Approximate values from a learned model for materials that may not exist.

* GaCu2Sc3 (P4/mmm, no. 123): ML-r2SCAN resistivity times mean free path along best axis 11.9 ×10⁻¹⁶ Ω m²
* InFe2O4 (C2/m, no. 12): ML-r2SCAN+U highest plasma frequency 2.97 eV
* FeGaB (I41/amd): ML-r2SCAN permittivity at 633 nm (ε2) 19.6
* Ni4AgCa2B3 (P-4m2, no. 115): ML-r2SCAN interband ε2 (1.25 eV) 24.2
* B8H8Cl4N4Zn (Cmcm): ML-r2SCAN+rVV10 cohesive energy 4.57 eV/atom
* Bi4Pd3RhBa2 (P-4m2, no. 115): ML-r2SCAN+rVV10 resistivity times mean free path along worst axis 71 ×10⁻¹⁶ Ω m²
* Ba2Cu4InAs3 (P-4m2): ML-r2SCAN reflectance (450 nm) 39.1 %
* LaMn8ZnRh10 (I4/mmm): ML-r2SCAN interband ε2 (1.5 eV) 29.2
* YSc2HfSe4 (P2/m): ML-r2SCAN elastic constant (C66) 45.3 GPa
* AgCd2BS4 (Pmn21), Cd on Ag's site, in the growth that favours it most: ML-r2SCAN with HSE06 band edges (remark: further charges may be stable) formation energy with Fermi level at valence band top (charge +1) -1.06 eV
* Cd2GaNaCl6 (R3, no. 146): ML-r2SCAN+rVV10 hole mass (in the ab plane) 2.58 m_e
* YW2Si2 (I4/mmm): ML-r2SCAN bulk over shear modulus 2.15
* Ir2Y2S3O3 (P2, no. 3), at 300 K: ML-r2SCAN isochoric heat capacity 2.24 MJ/(m³ K)
* Sb3Te7 (C2/m, no. 12): ML-r2SCAN+rVV10 cohesive energy 2.58 eV/atom
* germanium ditelluride (I-42d, no. 122): ML-r2SCAN+rVV10 shifted to the HSE06 gap birefringence at long wavelengths 0.081
* Pb2BaAtF5 (I-42d, no. 122): ML-r2SCAN and HSE06 largest longitudinal d 7.0 pC/N